Estimated by a model fitted to DFT

{"formula": "monoclinic ZrO2", "case": "Li in place of one Zr atom next to a Zr_O substitution", "xc": "estimated HSE06", "binding energy when E_F lies at the conduction band's bottom [eV]": 0.5}
{"formula": "α-Al2O3", "case": "Li at a site normally held by Al paired with a single Se atom replacing O at nearest-neighbour distance", "xc": "estimated HSE06", "defect-pair binding energy for Li_Al(-2) + Se_O(+1) → Li_Al–Se_O(-1) [eV]": 1.78}
{"formula": "monoclinic HfO2", "sg": "P21/c", "case": "complex of As occupying one Hf site and a vacant Hf site at nearest-neighbour separation", "xc": "estimated HSE06", "binding energy for As_Hf(+1) + v_Hf(-1) → As_Hf–v_Hf(0) [eV]": 0.93}
{"formula": "zinc-blende InP", "case": "gallium atom occupying a phosphorus site next to nitrogen at a phosphorus site", "xc": "ML-estimated HSE06", "binding energy for E_F pinned at the conduction band's bottom [eV]": 0.19}
{"formula": "wurtzite GaN", "sg": "P63mc", "case": "single C atom replacing N and the F-on-N substitution side by side", "xc": "ML-HSE06", "fixed-charge binding energy for C_N(-1) + F_N(0) → C_N–F_N(-1) [eV]": 0.42}
{"formula": "wurtzite AlN", "sg": "P63mc", "case": "C_N-Ni_i complex", "xc": "surrogate HSE06", "charge-conserving binding energy for C_N(-1) + Ni_i(+1) → C_N–Ni_i(0) [eV]": 1.36}
{"formula": "4H-SiC", "case": "Cl on the C sublattice adjacent to substitutional Al on the C site", "xc": "estimated HSE06", "energy gain upon Al_C(-1) + Cl_C(+1) → Al_C–Cl_C(0) [eV]": 0.85}
{"formula": "α-quartz SiO2", "case": "Cd_Si-Ga_O pair", "xc": "ML-estimated HSE06", "binding energy of the complex formed via Cd_Si(-2) + Ga_O(+1) → Cd_Si–Ga_O(-1) [eV]": 3.78}